A fitted model's guesses for possibly hypothetical materials.

We ran ML-r2SCAN+rVV10 on Ag<sub>2</sub>PTe<sub>2</sub> (R-3m, #166) and found that its shear modulus μ is 14.0 GPa.
When Hf<sub>2</sub>ScY<sub>2</sub>Ge<sub>4</sub> (R3m, #160) is calculated with ML-DFT-r2SCAN, the shear modulus μ is 61 GPa.
We ran ML-r2SCAN+rVV10 on Hf<sub>8</sub>La<sub>10</sub>O<sub>3</sub> (P6/mmm, #191) and found that its shear modulus μ is 37.8 GPa.
We ran ML-DFT-r2SCAN on Sr2NiCuGa4 (Amm2) and found that its shear modulus μ is 32.8 GPa.
When GaRu<sub>2</sub>Sc<sub>2</sub> (Immm, #71) is calculated with ML-r2SCAN+rVV10, the shear modulus μ is 40.2 GPa.
We ran ML-r2SCAN+U on Nb<sub>6</sub>VHfCa<sub>2</sub> (P2<sub>1</sub>/m, #11) and found that its shear modulus μ is 26.3 GPa.
When VBa<sub>2</sub>S<sub>4</sub> (I4/mmm, #139) is calculated with ML-r2SCAN+rVV10, the shear modulus μ is 29.3 GPa.
We ran ML-DFT-r2SCAN on GdTl<sub>3</sub>In<sub>3</sub>TePt<sub>8</sub> (P4mm, #99) and found that its shear modulus μ is 29.1 GPa.
We ran ML-DFT-PBEsol on Mo4CAs3 (P63/mmc) and found that its shear modulus μ is 130 GPa.
When Th2Ag3GaAl4 (P-4m2) is calculated with ML-DFT-r2SCAN, the shear modulus μ is 48.6 GPa.
When Mn<sub>9</sub>Sm<sub>2</sub>CaAs<sub>8</sub>N (I4/mmm, #139) is calculated with ML-DFT-r2SCAN, the shear modulus μ is 39.7 GPa.
When NaPtSi (P4/nmm) is calculated with ML-DFT-r2SCAN, the shear modulus μ is 23.2 GPa.